Estimated by a model fitted to DFT

[ML-predicted r2SCAN+rVV10] TaAs(001) (I41md)/ZrGe2(010) (Cmcm) interface: work of separation = 4.59 J/m²
[ML-predicted r2SCAN+rVV10] Mo2GaC(10-10) (P63/mmc)/MgF2(110) (P42/mnm) interface (remark: this method failed a lab check: work of separation): work of separation = 0.54 J/m²
[ML-predicted r2SCAN+rVV10] I4/mcm Zr2Ni(110) on Pnnm OsSb2(110) (remark: this method failed a lab check: work of separation): work of separation = 3.16 J/m²
[ML-predicted r2SCAN+rVV10] LiPd(0001) (P-6m2)/GaN(0001)A (P63mc) interface (remark: this method failed a lab check: work of separation): work of separation = 3.5 J/m²
[ML-predicted r2SCAN+rVV10] AgLaOS(001) (P4/nmm)/CsICl2(12-32) (R-3m) interface: work of separation = 0.79 J/m²
[ML-predicted r2SCAN+rVV10] NdPO4(001) (P21/c)/HfO2(111) (Fm-3m) interface: work of separation = 1.31 J/m²
[ML-predicted r2SCAN+rVV10] ScPtSb(110) (F-43m)/C(110) (Fd-3m) interface: work of separation = 2.75 J/m²
[ML-predicted r2SCAN+rVV10] Fm-3m HoAs(100) on P-6m2 WN(0001): work of separation = 3.02 J/m²
[ML-predicted r2SCAN+rVV10] CoSn2(100) (I4/mcm)/ZrO2(111) (Fm-3m) interface (remark: this method failed a lab check: work of separation): work of separation = 0.5 J/m²
[ML-predicted r2SCAN+rVV10] Pd3Sn(110) (Pm-3m)/CaO(100) (Fm-3m) interface (remark: this method failed a lab check: work of separation): work of separation = 1.2 J/m²
[ML-predicted r2SCAN+rVV10] Pm-3m LaMg(100) on Pm-3m NdCd(110): work of separation = 1.7 J/m²
[ML-predicted r2SCAN+rVV10] In(110) (I4/mmm)/TiSi2(111) (Fddd) interface: work of separation = 1.31 J/m²
[ML-predicted r2SCAN+rVV10] TiSe2(0001) (P-3m1)/Ta2N(0001) (P-31m) interface: work of separation = 2.43 J/m²
[ML-predicted r2SCAN+rVV10] Hf5Al3N(0001) (P63/mcm)/Bi2Se3(0001) (R-3m) interface (remark: this method failed a lab check: work of separation): work of separation = 2.06 J/m²
[ML-predicted r2SCAN+rVV10] Zn2SnO4(001) (Imma) [spinel (100)]/ZnTe(110) (F-43m) interface: work of separation = 0.86 J/m²
[ML-predicted r2SCAN+rVV10] Ta-terminated ε-Fe2N-type Ta2N(10−11)–NiAl(110) interface (remark: this method has passed no lab check, and failed one on pairs that react): work of separation = 3.97 J/m²